Throughout this document, values are a machine-learned model's estimates of what the named functional would produce, not calculations or measurements. Some random noise has been added.

[surrogate r2SCAN+rVV10] The work of separation (relaxed separated slabs minus the joined interface, per unit area, with the impurity on its preferred side) for the Ru(0001)/PdCoO2(01-12) stack with a sheet density of 4.4e14 B atoms per cm² between the layers (remark: this method has passed no lab check, and failed one on pairs that react) is 2.9 J m⁻².
For the In(101)/YAlO3(100) interface with 2.6e14 F atoms per square centimetre (remark: not checked against measurements), the relaxed work of separation (impurity left on the energetically preferred surface) expected from surrogate DFT-r2SCAN is about 1.1 J m⁻².
The surrogate r2SCAN+rVV10 result for the relaxed separation work (lower of the values for leaving the impurity on the film or on the substrate) of an interface holding P at 3/4 monolayer coverage between W(110) and N-terminated tungsten carbide-type TaN(10-12) (remark: this method has passed no lab check, and failed one on pairs that react) is 1.9 J m⁻².
When the Cu(001)-on-baddeleyite-type HfO2(-111) interface carrying 4.6 Mn atoms per square nanometre (remark: this method failed a lab check: a work of adhesion's change between two substrates) is treated with surrogate r2SCAN+rVV10, the work of separation after relaxation is 1.6 J m⁻².
We report the surrogate r2SCAN+rVV10 work of separation (relaxed, with the impurity staying on whichever surface gives the lower energy) for the W(110)/LaOBr(001) interface after the addition of 10.5 atoms/nm² of Cl (remark: this method failed a lab check: a work of adhesion's change between two substrates) as about 0.4 J m⁻².
For the Al3Sc(111)/WSi-terminated W5Si3(110) interface with 7.5e14 atoms/cm² of B (remark: this method has passed no lab check, and failed one on pairs that react), the surrogate r2SCAN+rVV10 relaxed work of separation (impurity left on the energetically preferred surface) is 3.4 J m⁻².
